Machine-learning estimates, not calculations

| Formula | Symmetry | System | Method | Remark | Result |
|---|---|---|---|---|---|
| bixbyite indium(III) oxide | Ia3̄, cubic | nearest-neighbor Hᵢ–Nb(In) pair | surrogate HSE06 hybrid DFT | shallow levels aren't counted | E_CBM - E(3+/1+) 0.03 eV |
| HfO₂ (hafnia) | Pca2₁, orthorhombic | nearest-neighbor Cᵢ–Ta(Hf) pair | ML-HSE06 hybrid DFT | shallow levels aren't counted | E_CBM - E(3+/1+) 3.12 eV |
| α-quartz germania | - | nearest-neighbor N(O)–Mg(Ge) pair | surrogate HSE06 hybrid DFT | shallow levels aren't counted | E_CBM - E(1+/0) 3.02 eV |
| beta-silicon nitride | - | nearest-neighbor Si(N)–In(Si) pair | ML-predicted HSE06 hybrid DFT | shallow levels aren't counted | E_CBM - E(0/2−) 1.93 eV |